NbYCa2O6 [P2_1/c] | ML-HSE06 | optical dielectric constant: 4.01
IrAs3 [Im-3] | ML-r2SCAN | optical dielectric constant: 16.3
SrRa2Te3 [Immm] | ML-r2SCAN and r2SCAN+rVV10 | optical dielectric constant: 5.24
Sr10P6O24S [P-3] | ML-HSE06 | optical dielectric constant: 2.80
Br2Be2Cr2O7 [Pnn2] | ML-r2SCAN | optical dielectric constant: 3.65
C2H5KN3O3PS2 [P-1] | ML-HSE06 | optical dielectric constant: 2.73
Ga2Sr3Ge5O16 [P4bm] | ML-r2SCAN | optical dielectric constant: 3.09
Ta2PbW2O13 [Pmmn] | ML-r2SCAN | ε_∞ (r2SCAN): 4.95
MgCd8Te5Se4 [P21/c] | ML-HSEsol | optical dielectric constant: 6.43
Mg2B24N [P-4n2] | ML-r2SCAN | optical dielectric constant: 7.77
ScLa3O6 [P6/mmm] | ML-r2SCAN | ε_∞ (r2SCAN): 4.12
SnN5 [P2_1/m] | ML-HSE06 | optical dielectric constant: 4.26